Estimates for ideal, clean interfaces

Crystal, Method, Work per unit area to separate the interface into two free surfaces [J m⁻²]
fluorite ThO2(111) covered by cubic AgBr(100), ML-predicted r2SCAN+rVV10, 0.51